Surrogate-model predictions

[surrogate r2SCAN+rVV10] P6_3/mmc Ti(10-10) with a Fd-3m LiGa(111) overlayer: W_sep = 2.26 J/m^2
[surrogate r2SCAN+rVV10] Fd-3m Ca2Ta2O7(110) with a Fm-3m Ag(111) overlayer (remark: this method failed a lab check: work of separation): W_sep = 0.46 J/m^2
[surrogate r2SCAN+rVV10] Fm-3m Ag(110) on F-43m CdS(100) (remark: this method failed a lab check: work of separation): W_sep = 1.1 J/m^2
[surrogate r2SCAN+rVV10] I4/mcm W5Si3(110) on Pm-3m HfRu(100): W_sep = 4.94 J/m^2
[surrogate r2SCAN+rVV10] Fm-3m Cu(100) on I4/mmm Nd2O2Te(103) (remark: this method failed a lab check: work of separation): W_sep = 1.27 J/m^2
[surrogate r2SCAN+rVV10] P6_3/mmc WSe2(0001) with an I4_1/amd Mo2N(100) overlayer (remark: this method failed a lab check: work of separation): W_sep = 0.93 J/m^2
[surrogate r2SCAN+rVV10] Pm-3m FeNi3(111) with a P4/nmm ZrS(001) overlayer: W_sep = 1.87 J/m^2
[surrogate r2SCAN+rVV10] Fm-3m PbS(111) with a Cmcm CaPtO3(010) overlayer: W_sep = 2.31 J/m^2